Approximate values: calculated results with some random noise added.

At the approximate HSE06 hybrid DFT level, the 3D migration barrier for interstitial Ti (Ti_i) diffusion in silicon carbide (SiC) (No. 216, 3C, 4+ charge state) is 3.47 eV.
The value we adopt for the approximate r²SCAN (Ansatz, on VASP's structure) segregation energy E_seg from the bulk of B_Ge at the a-Ti0.50(Si,Ge)0.50/Si0.5Ge0.5 interface (wide sample 6, plane 1, site 6, neighbors: 1 Ti, 1 Ge, 2 Si) is 0.42 eV.
If approximate r2SCAN meta-GGA is used for vacancy-assisted diffusion of substitutional vanadium on Zr sites in zirconium nitride (ZrN) (No. 225, rock-salt) (remark: The lowest form has the vacancy as far from the guest as the definition allows, so they may repel, and be kept together only by the definition), the resulting highest TS energy among impurity hops is about 2.92 eV.
Here the activation barrier for migration along the (0 1 0) plane (upper bound) for interstitial Ta (Ta_i) diffusion in hafnia (HfO2) (No. 29, polar orthorhombic, 5+ charge state) is given by approximate r2SCAN meta-GGA as 2.70 eV.
Entry for B on C's site next to B on Si's site in 3C-SiC (F-43m): approximate HSE06 hybrid DFT association energy (Fermi level at the valence band maximum, energy cost of separating the pair) = 1.47 eV.
Method: approximate r2SCAN meta-GGA; property: upper bound on the 3D migration barrier; structure: vacancy-assisted diffusion of substitutional Ge on Si sites in titanium disilicide (TiSi2) (No. 70, C54); value: 0.8 eV.
Within approximate r²SCAN+rVV10 with HSE06 band edges, the valence band lineup (SnS2 measured from BiTeCl) for a BiTeCl/SnS2 van der Waals heterostructure (remark: this method failed a lab check: barrier for holes) comes to -0.71 eV.
Estimated lowest energy found at a separation of 3.08 Å relative to the nearest-neighbor pair (charge state +1) for a complex of S at the N position and Y at the Al position (SN–YAl) in wurtzite aluminum nitride (approximate r2SCAN meta-GGA): -0.60 eV.
